formula; functional; remark; result
tetragonal CuGaTe2 (110) covered by monoclinic BaBiO3 (111); ML-r²SCAN+rVV10 with HSE06 band edges; -; Ev(BaBiO3) - Ev(CuGaTe2) -0.55 eV
cubic Ge (100) covered by tetragonal GdVO4 (110); ML-r²SCAN+rVV10 with HSE06 band edges; 4f levels left out; Ev(GdVO4) - Ev(Ge) -4.13 eV
R-3m CaCN2(01-12) on Cmcm BaPdS2(010); ML-r²SCAN+rVV10 with HSE06 band edges; -; Ev(CaCN2) - Ev(BaPdS2) -0.91 eV
trigonal SrSb2O6 (10-12) covered by cubic LiF (100); ML-r²SCAN+rVV10 with HSE06 band edges; -; Ev(LiF) - Ev(SrSb2O6) -1.73 eV
orthorhombic Si2N2O (100) covered by cubic RbGeI3 (110), coincidence cell 2; ML-r²SCAN+rVV10 with HSE06 band edges; -; Ev(RbGeI3) - Ev(Si2N2O) 3.40 eV
Fm-3m K2S(110) on Cm ScAl3N4(010) [wurtzite (11-20)]; ML-r²SCAN+rVV10 with HSE06 band edges; -; Ev(K2S) - Ev(ScAl3N4) 0.20 eV
trigonal SrMg2As2 (0001) covered by tetragonal CuPN2 (101), coincidence cell 2; ML-r²SCAN+rVV10 with HSE06 band edges; -; Ev(CuPN2) - Ev(SrMg2As2) -0.89 eV
cubic NaCl (110) covered by cubic Na2S (111), coincidence cell 3; ML-r²SCAN+rVV10 with HSE06 band edges; -; Ev(Na2S) - Ev(NaCl) 2.29 eV